- Fe2NiN2 in P-1: ML-DFT (r2SCAN) logarithmic volume derivative of the magnetic moment 0.82
- BaCr₃O₈ in No. 11: ML-r2SCAN+U logarithmic volume derivative of the magnetic moment 0.13